Estimates, from a fitted model

# ML-estimated longitudinal sound velocity [km/s]; ML-estimated compression modulus [gigapascals]; ML-estimated formation enthalpy [eV/at.]; ML-estimated hardness [HV]; ML-estimated highest phonon frequency [cm⁻¹]
AlSc3NO: 8.4, 143, -2.0, 900, 540
F: 2.49, 4.01, -0.22, 53, 1100
Nb2Be: 6.1, 172, -0.09, 900, 530
Cu3GaSe4 (I-42m): 4.05, 69, -0.38, 190, 240
cadmium selenate (CdSeO4): 4.35, 63, -1.1, 260, 900
NbNi2.95Ir0.05: 5.9, 210, -0.31, 583, 260
RhFeBa3O6 (R-3c): 5.00, 114, -2.3, 652, 630
Mg3Cs2Se4: 3.12, 23.9, -1.5, 140, 320